Surrogate-model predictions

{"compound": "film of tetragonal Hf3Ge2(111) on cubic NaCl(100)", "method": "ML-predicted r²SCAN+rVV10", "remark": "this method failed a lab check: work of separation", "work of separation per unit area [J/m²]": 0.5}
{"compound": "film of cubic HfRu(111) on fcc Pb(111)", "method": "ML-predicted r²SCAN+rVV10", "work of separation per unit area [J/m²]": 2.8}
{"compound": "film of orthorhombic CuTe(001) on hexagonal Zr5Al3C(10-11)", "method": "ML-predicted r²SCAN+rVV10", "work of separation per unit area [J/m²]": 1.8}
{"compound": "film of hexagonal Co(10-11) on tetragonal CuAl2(101)", "method": "ML-predicted r²SCAN+rVV10", "work of separation per unit area [J/m²]": 3.9}
{"compound": "P-3m1 Co2AlSi2(11-20) on C2/m NbAs2(20-1)", "method": "ML-predicted r²SCAN+rVV10", "work of separation per unit area [J/m²]": 2.3}
{"compound": "Pm-3m YMg(100) on Pm-3m CsPbCl3(100)", "method": "ML-predicted r²SCAN+rVV10", "remark": "this method failed a lab check: work of separation", "work of separation per unit area [J/m²]": 1.3}
{"compound": "film of orthorhombic Mo2C(101) on hexagonal TiB2(10-12)", "method": "ML-predicted r²SCAN+rVV10", "work of separation per unit area [J/m²]": 4.7}
{"compound": "film of cubic Ir(100) on tetragonal ZnSiAs2(110)", "method": "ML-predicted r²SCAN+rVV10", "remark": "this method failed a lab check: work of separation", "work of separation per unit area [J/m²]": 3.9}
{"compound": "film of tetragonal Zr9S2(001) on hcp Os(0001)", "method": "ML-predicted r²SCAN+rVV10", "work of separation per unit area [J/m²]": 4.7}
{"compound": "P-421c Pd4Se(100) on Fm-3m Ir(100)", "method": "ML-predicted r²SCAN+rVV10", "work of separation per unit area [J/m²]": 4.6}
{"compound": "film of cubic Ir(111) on hexagonal BeO(0001)A", "method": "ML-predicted r²SCAN+rVV10", "remark": "this method failed a lab check: work of separation", "work of separation per unit area [J/m²]": 1.9}
{"compound": "film of cubic MgAu(111) on cubic LaH2(111)", "method": "ML-predicted r²SCAN+rVV10", "work of separation per unit area [J/m²]": 1.7}
{"compound": "film of triclinic HfZrO4(101) [baddeleyite (-101)] on orthorhombic AlInN2(010) [wurtzite (10-10)]", "method": "ML-predicted r²SCAN+rVV10", "work of separation per unit area [J/m²]": 2.2}
{"compound": "film of trigonal IrGe4(0001) on cubic V3Sn(111)", "method": "ML-predicted r²SCAN+rVV10", "work of separation per unit area [J/m²]": 3.8}
{"compound": "film of cubic NaF(100) on rhombohedral BaGeF6(10-10)", "method": "ML-predicted r²SCAN+rVV10", "work of separation per unit area [J/m²]": 0.3}
{"compound": "F-43m InSb(100) on I4/mmm Ba2ZrO4(001)", "method": "ML-predicted r²SCAN+rVV10", "work of separation per unit area [J/m²]": 0.6}
{"compound": "film of cubic LaSn3(111) on tetragonal PtS(100)", "method": "ML-predicted r²SCAN+rVV10", "remark": "this method failed a lab check: work of separation", "work of separation per unit area [J/m²]": 2.2}
{"compound": "film of tetragonal Mo5Si3(110) on cubic MgTe2(100)", "method": "ML-predicted r²SCAN+rVV10", "remark": "this method failed a lab check: work of separation", "work of separation per unit area [J/m²]": 2.1}
{"compound": "P4/nmm PrSF(001) on F-43m TiNiSn(100)", "method": "ML-predicted r²SCAN+rVV10", "work of separation per unit area [J/m²]": 1.9}
{"compound": "film of hexagonal Co(0001) on thortveitite-type In2Si2O7(110)", "method": "ML-predicted r²SCAN+rVV10", "remark": "this method failed a lab check: work of separation", "work of separation per unit area [J/m²]": 1.5}
{"compound": "film of TiSi2(001) [Fddd] on tetragonal AlInP2(100) [zincblende (110)]", "method": "ML-predicted r²SCAN+rVV10", "remark": "this method failed a lab check: work of separation", "work of separation per unit area [J/m²]": 1.5}
{"compound": "film of bcc Ta(100) on cubic NdSe(100)", "method": "ML-predicted r²SCAN+rVV10", "work of separation per unit area [J/m²]": 2}
{"compound": "film of γ′-Cu3Al(001) on hexagonal CdS(10-10)", "method": "ML-predicted r²SCAN+rVV10", "remark": "this method failed a lab check: work of separation", "work of separation per unit area [J/m²]": 1.1}
{"compound": "film of hexagonal Hf5Ge3(10-10) on orthorhombic Ti3B4(001)", "method": "ML-predicted r²SCAN+rVV10", "work of separation per unit area [J/m²]": 3.5}